formula, space group, system, theory, valence band maximum below the vacuum level [eV]
PdSiF₆, R3̄, "(011̄2) facet, from the bulk band edges", ML-HSE06 hybrid DFT, 10.31
Ge₅As₄P₂₅, P1̄, "(010) facet, from the bulk band edges", ML-HSE06 hybrid DFT, 5.26
RbAg₂NbS₄, I222, "(101) facet, from the bulk band edges", ML-r²SCAN+rVV10, 4.33
SrScAgTe₃, Cmcm, "(010) facet, from the bulk band edges", ML-HSE06 hybrid DFT, 3.26
Zn₆BiFe(BO₃)₆, R3̄, "(101̄1) facet, from the bulk band edges", ML-r²SCAN+U, 6.87
K₂CdCr₂Se₈·2H₂O, P1̄, "(001) facet, from the bulk band edges", ML-r2SCAN meta-GGA, 4.96
ordered Ba₀.₅Sr₀.₅O, Pnma, "(001) facet, from the bulk band edges", ML-HSE06 hybrid DFT, 5.57
Ba₂CaTl₄Mo₂O₁₅, Fddd, "(010) facet, from the bulk band edges", ML-r2SCAN meta-GGA, 6.37
YAgOSe, P4/nmm, "(101) surface, from the bulk band edges", ML-HSE06 hybrid DFT, 5.03
Rb2Cs2GeO4, P-1, "(001) surface, from the bulk band edges", ML-r2SCAN meta-GGA, 2.41
LaAlO₃, R3̄c, "(011̄8) facet, from the bulk band edges", ML-r2SCAN meta-GGA, 6.69
SrGa₂GeN₄, I4̄2m, "(001) facet, from the bulk band edges", ML-r2SCAN meta-GGA, 3.64
C₆H₉Cl₃O₃, P2₁, "(101̄) facet, from the bulk band edges", ML-r2SCAN meta-GGA, 6.87
BiTaO₄, Pbcn, "(010) facet, from the bulk band edges", ML-HSE06 hybrid DFT, 6.02
AlCrF₆, R3̄, "(0001) facet, from the bulk band edges", ML-r²SCAN+U, 9.82
H3C3Br2NO3, C2/c, "(100) surface, from the bulk band edges", ML-HSE06 hybrid DFT, 7.04